Q: What does ML-r2SCAN give for monoclinic Ag$_{4}$ZnGe$_{2}$S$_{7}$ (#9)?
A: The optical dielectric constant calculated with r2SCAN is 6.7.

Task: estimate the ML-r2SCAN result for tetragonal CaY$_{2}$S$_{2}$F$_{4}$ (#139).
Answer: electronic dielectric constant 4.3

Q: What does ML-HSE06 give for triclinic C$_{24}$H$_{44}$N$_{2}$O$_{4}$ (#2)?
A: The electronic dielectric constant is 2.5.

Q: What does ML-HSE06 give for orthorhombic Ba$_{3}$ZnGeN$_{4}$ (#52)?
A: The electronic dielectric constant is 5.8.

Q: What does ML-HSE06 give for YAlSe3 (Ama2)?
A: The electronic dielectric constant is 5.1.

Q: What does ML-PBEsol+U give for triclinic Mn$_{2}$BiIrO$_{6}$ (#2)?
A: The electronic dielectric constant is 12.

Task: estimate the ML-HSE06 result for monoclinic Cs$_{5}$KBa$_{4}$I$_{14}$ (#14).
Answer: electronic dielectric constant 3.0

Q: What does ML-HSE06 give for NaCa2RuN3 (P21/c)?
A: The electronic dielectric constant is 7.1.